ML estimates for known or invented materials:

Task: estimate the ML-r2SCAN shifted to the HSE06 gap result for cubic AlF7Na4 in F-43m.
Answer: direct-transition absorption onset at α = 1 × 10⁴ cm⁻¹ 8.45 eV

Task: estimate the ML-DFT-r2SCAN result for Sc2Ti8GeN6 in I-4.
Answer: Young's modulus 294 GPa

Task: estimate the ML-DFT-r2SCAN result for Ca2SnO2Se2 in I4/mmm.
Answer: mean acoustic wave velocity 3.12 km s⁻¹

Task: estimate the ML-DFT-HSE06 result for tetragonal As4BeHgSi2 in I-4.
Answer: birefringence magnitude 0.052